crystal  space group  method  result
cubic Ti3ZnN(221) slab  Pm-3m, No. 221  ML-RPBE  adsorption energy of atomic nitrogen at the GGA-RPBE level -2.9 eV
orthorhombic YHf4N6(130) slab  Cmcm, No. 63  ML-RPBE  adsorption energy of atomic hydrogen at the GGA-RPBE level -0.3 eV
tetragonal Hf2In(100) slab  I4/mcm, No. 140  ML-DFT (r2SCAN)  sulfur adsorption energy calculated with the r²SCAN functional -3.6 eV
rhombohedral Nd2Tm2Bi6SeO14(10-10) slab  R3, No. 146  an ML model of the study of adsorption in HSE06+D4 (starting from r²SCAN's structures)  adsorption energy ΔE_H calculated with HSE06+D4 -0.1 eV